ML estimates for known or invented materials.

Task: estimate the ML-r2SCAN+U result for the (10-14) face of BaCd(CO3)2 (R-3, no. 148) (from the bulk band edges).
Answer: E_vac − E_VBM 6.29 eV

Q: What does ML-r2SCAN give for Pd3Te (Fm-3m, no. 225)?
A: The predicted bandgap is 0.00 eV.

Task: estimate the ML-r2SCAN+rVV10 result for a cubic CuAu3(100)/cubic Gd2O3(110) stack (remark: this method failed a lab check).
Answer: work of separation 1.33 J/m^2

Q: What does ML-r2SCAN+rVV10 give for non-crystalline Te0.51Se0.28As0.21 (remark: a learned potential made the glass)?
A: The ΔE_form is 0.07 eV atom⁻¹.